# ML estimates for real and hypothetical materials

1. CuCl(110) [F-43m] with an In(101) [I4/mmm] overlayer: ML-r2SCAN+rVV10 (remark: this method failed a lab check) work per unit area to separate the interface into two free surfaces 0.57 J/m²
2. C2/m Hf2Te(001) on Pn-3m Ag2O(110): ML-r2SCAN+rVV10 (remark: this method failed a lab check) work per unit area to separate the interface into two free surfaces 3.01 J/m²
3. TaO2(100) [P4_2/mnm] with a TiSi2(010) [Cmcm] overlayer: ML-r2SCAN+rVV10 (remark: this method failed a lab check) work per unit area to separate the interface into two free surfaces 2.08 J/m²
4. Pm-3m HoTl(111) on Pnma TiSi(110), fit 3: ML-r2SCAN+rVV10 (remark: this method failed a lab check) work per unit area to separate the interface into two free surfaces 2.28 J/m²